This document contains no calculations or measurements, only machine-learned estimates of what each named method would give. Some random noise has been added.

For the complex formed by a single vacancy and a palladium substitutional in α-germanium, the pairing energy for neutral defects (isolated defects minus complex) at the ML-predicted HSE06 level of theory is 1.7 eV.
Evaluating the E_bind (> 0 is attractive) for neutral pair from neutral constituents for a complex of a Sc-on-Si substitution and a F-on-Ge substitution in zinc-blende SiGe (an ordered alloy) with ML-predicted HSE06 gives 3.4 eV.
ML-predicted HSE06 puts the pairing energy (> 0 is attractive) for neutral pair from neutral constituents for the complex formed by Ru at an interstitial site and La on a lattice site (Ru_i–La_Si) in elemental silicon-I at 2.3 eV.
Result for an interstitial Co atom bound to the dopant-decorated vacancy Al4V in α-Ge, ML-predicted HSE06 level, trap binding energy (last interstitial only, all species neutral, positive if trapped): 2.3 eV.
The ML-predicted HSE06 value of the total cluster binding energy for a dopant-vacancy complex of composition SSe2V in diamond-cubic Ge (No. 227) (remark: all defects neutral) is 6.7 eV.
According to ML-predicted HSE06, the binding energy (positive if they attract) (between neutral defects) for the Nb_{Ge}-Se_{Ge} associate in zinc blende Si0.5Ge0.5 (F-43m, #216, atomically ordered alloy) equals about 1.1 eV.
The ML-predicted HSE06 result for the binding energy (positive if they attract) (between neutral defects) of the (Ta_i + Ni_Ge) complex in Ge is 2.4 eV.
The ML-predicted HSE06 binding energy Eb (neutral defects, positive if bound) for a platinum interstitial defect adjacent to substitutional oxygen on the germanium site in zinc-blende Si0.5Ge0.5 (alloy in an ordered configuration) is about 2.3 eV.
Result for the complex formed by Ta on the Si site and As on the Si site in zinc-blende Si0.5Ge0.5 (F-43m, an ordered alloy), ML-predicted HSE06 level, association energy for neutral pair from neutral constituents (energy released on pairing): 0.7 eV.
ML-predicted HSE06 puts the binding energy E_b (neutral defects, positive means attraction) for the boron-tin pair (B(Ge)–Sn(Ge)) in zinc-blende Si0.5Ge0.5 (an ordered alloy) at 0.3 eV.
This section concerns the complex formed by a carbon interstitial and an arsenic atom occupying a silicon lattice site in zinc-blende Si₀.₅Ge₀.₅ (ordered alloy structure), whose binding energy (positive if they attract) (between neutral defects) in ML-predicted HSE06 is 1.17 eV.
For the interstitial detachment energy (cost of moving the added interstitial far from the cluster, all species neutral) for a single Co interstitial added to the BeV cluster in diamond-cubic germanium (Fd-3m), the ML-predicted HSE06 value is 3.0 eV.
The ML-predicted HSE06 binding energy of the complex (positive = bound) for neutral defects for a pair made of a vanadium substitutional and an Al interstitial defect in Ge (germanium) is 1.5 eV.
For a vacant site bordered by four As in substitutional positions in Si after capturing an extra B atom between lattice sites (remark: all defects neutral), we find the ML-predicted HSE06 binding energy of the added interstitial to be about 3.7 eV.
For the Co interstitial bound to a dopant-vacancy complex of composition Al3V in diamond cubic Si, the interstitial detachment energy (cost of moving the added interstitial far from the cluster, all species neutral) at the ML-predicted HSE06 level of theory is about 2.3 eV.
With exchange and correlation described by ML-predicted HSE06, the pairing energy (energy released on pairing) for neutral pair from neutral constituents for Si-site Ni next to a Sc interstitial defect (Ni$_{Si}$–Sc$_{i}$) in zinc-blende SiGe (F$\bar{4}$3m, #216, chemically ordered alloy) is about 2.24 eV.
